Estimated by a model fitted to DFT

ML-predicted r2SCAN+rVV10 run on P-3m1 Hf2N2S(01-11) on P4/nmm SnO(001) finished: work of separation = 0.27 J/m²